Estimated by a model fitted to DFT

BaNb<sub>4</sub>O<sub>6</sub>(100) (P4/mmm) on top of Nb(110) (Im-3m) by estimated r2SCAN+rVV10 => work of interfacial separation 3.32 J/m^2
P4/mmm FePd(101) on Cmcm InVO4(010) by estimated r2SCAN+rVV10 (remark: this method failed a lab check: work of separation) => work of interfacial separation 1.54 J/m^2
I4/mmm NbPd3(112) on Pm-3m TiRu(111) by estimated r2SCAN+rVV10 => work of interfacial separation 4.05 J/m^2
cubic Ta3Al2C (100)/cubic Cs2PtCl6 (100) stack by estimated r2SCAN+rVV10 (remark: this method failed a lab check: work of separation) => work of interfacial separation 0.72 J/m^2